Surrogate-model predictions

Compound & Functional & Remark & Work of separation [J/m²] \\
\hline
tetragonal Pb2ZrTiO6(110) [perovskite (100)] covered by δ-UO3(100) & surrogate r²SCAN+rVV10 & - & 1.13 \\
Al(111) on Bi2O3(010) (bismite structure) & surrogate r²SCAN+rVV10 & this method failed a lab check: a work of adhesion's change between two substrates & 0.97 \\